# Neural-network predictions for materials that may not exist

[ML-r2SCAN] Cu₂GeSSe₂ (100) (space group #44): work function = 5.35 eV
[ML-PBEsol] CoPt2Te6 (space group C2/m), (010) surface: work function = 4.83 eV